Estimated by a model fitted to DFT

Fm-3m Ir(111) on Cmmm CdUO4(010); estimated r2SCAN+rVV10 (remark: this method failed a lab check: work of separation); ideal work of separation: 1.32 J/m²